Ba2YSbO6 (R3), at 300 K; ML-r2SCAN; κ<sub>L</sub> (isotopically pure): 2.27 W/m-K
Pm-3m KMgF3(100) on P4/nmm LaSF(001); ML-r2SCAN+rVV10 with HSE06 band edges; hole barrier from KMgF<sub>3</sub> into LaSF: -2.55 eV
Sr<sub>2</sub>CoAlO<sub>5</sub> (#194); ML-r2SCAN+U; estimated band gap: 1.55 eV
CsRb2Ga11Te16Rh2S5 (P-1), at 300 K; ML-r2SCAN+rVV10; κ<sub>L</sub> (isotopically pure): 0.53 W/m-K
Mg<sub>2</sub>MnFeRuSn (#11); ML-r2SCAN; B<sub>0</sub>: 90 GPa
Sr<sub>3</sub>ScOsS<sub>4</sub>O<sub>19</sub> (#2); ML-r2SCAN; static k value: 9.3
In<sub>7</sub>Ag<sub>7</sub>P<sub>4</sub>Se<sub>3</sub>S<sub>15</sub> (#5); ML-r2SCAN; ion-clamped dielectric constant (r²SCAN): 7.62
Ni<sub>3</sub>Pd<sub>5</sub> (#65); ML-r2SCAN; bare plasma frequency ω<sub>pl</sub>: 5.74 eV
Sc3Ir3NF21 (P21/c), Ir and Sc on each other's sites, charge: 0; ML-r2SCAN; ΔE for site exchange of a nearby atom pair: 1.16 eV
crystalline V3PbC4 on amorphous Al2O3 with 7 O/nm² between them; ML-r2SCAN (remark: a learned potential made the glass); ideal work of separation with unrelaxed surfaces: 1.92 J m⁻²
AuSn deposited on SiGe(110); ML-r2SCAN with HSE06 band edges (remark: this method failed a lab check); electron injection barrier: 0.84 eV
C<sub>14</sub>H<sub>7</sub>N<sub>3</sub>O<sub>6</sub> (#13), (010) surface plane, from the bulk band edges; ML-HSE06; IP: 6.78 eV
L12 InNi<sub>3</sub>; ML-r2SCAN; α<sub>V</sub>/3 at 300 K: 13.3 ppm/K
Nb<sub>7</sub>Si<sub>8</sub>PO<sub>32</sub> (#42), (110) surface plane; an ML model of the study of adsorption in HSE06 (starting from r2SCAN's structures); H adsorption energy (HSE06): -0.69 eV
LiAs<sub>3</sub>O<sub>8</sub> (#148); ML-DD-r2SCANH with spin-orbit coupling; estimated band gap: 5.29 eV
LiP<sub>2</sub> (#14), vacant phosphorus site (VP), in the growth that favours it most; ML-r2SCAN with HSE06 band edges (remark: further charges may be stable); E<sub>form</sub> (E<sub>F</sub> at midgap): 1.58 eV